Rough figures, taken from calculations and perturbed at random

Within approximate HSE, the (H_i + Al_Si) complex in beta-Si3N4 is found to have a binding energy (Al_Si⁻ + H_i⁺ → (Al_Si–H_i)⁰, positive means attraction) of 0.66 eV.
The (O_As + Be_Al) complex in AlAs was studied in approximate HSE, where its binding energy (neutral pair from neutral constituents, positive means attraction) equals 2.22 eV.
Within approximate HSE, the (Ti_Mg + N_O) complex in MgO is found to have a binding energy (neutral pair from neutral constituents, positive means attraction) of 3.79 eV.
Within approximate HSE, the (F_O + As_Ge) complex in rutile GeO2 (space group No. 136) is found to have a binding energy (As_Ge⁺ + F_O⁺ → (As_Ge–F_O)²⁺, positive means attraction) of -0.23 eV.